Surrogate-model predictions

Compound, Symmetry, System, Method, Remark, Result
cubic Sc2O3, Ia-3, C substituting for O paired with P substituting for Sc, ML-HSE06, shallow levels aren't counted, transition level for +6/+4 relative to the VBM 2.07 eV
bulk 2H-WSe2, -, Mo-on-W substitution as a nearest neighbour of the Re-on-W substitution, surrogate HSE06, -, energy released by the reaction Mo_W(0) + Re_W(+1) → Mo_W–Re_W(+1) -0.16 eV
4H-SiC, P63mc, Sb occupying one C site paired with the Ca-on-Si substitution at nearest-neighbour distance, ML-HSE06, -, binding energy (positive if they attract) (between neutral defects) 3.62 eV
ZrSiO4, I41/amd, "+1 state of interstitial Ta, zircon-type", surrogate HSE06, -, migration barrier 0.69 eV
YOF, R-3m, "migration of interstitial Si, rhombohedral, charge 0", surrogate r2SCAN, -, long-range migration barrier 1.32 eV
silicon, -, In on Si's site next to O on Si's site, surrogate HSE06, shallow levels aren't counted, transition level for +1/0 relative to the VBM 0.67 eV
wurtzite GaN, -, chlorine atom at an interstitial site beside a V_Ga vacancy, ML-predicted HSE06, -, binding energy (Fermi level at the conduction band's bottom) 2.74 eV
h-BN, P63/mmc, cobalt atom at an interstitial site beside substitutional gallium on the nitrogen sublattice, surrogate HSE06, -, defect-pair binding energy for Ga_N(+1) + Co_i(+1) → Ga_N–Co_i(+2) 1.03 eV
CaF2, Fm-3m, Mg_Ca-Mo_Ca complex, surrogate HSE06, -, binding energy associated with Mg_Ca(+1) + Mo_Ca(+2) → Mg_Ca–Mo_Ca(+3) -0.41 eV
β-Si3N4, -, I substituting for N next to the Al-on-Si substitution, ML-estimated HSE06, -, binding energy for all-neutral constituents 3.77 eV
wurtzite AlN, -, titanium replacing an aluminum atom beside a tin atom occupying an aluminum site, ML-predicted HSE06, -, binding energy of the complex formed via Sn_Al(+1) + Ti_Al(0) → Sn_Al–Ti_Al(+1) 0.1 eV
cubic ZnSe, -, Na_i defect and an empty Se lattice site on neighbouring sites, ML-estimated HSE06, -, binding energy evaluated at the conduction band's bottom 1.31 eV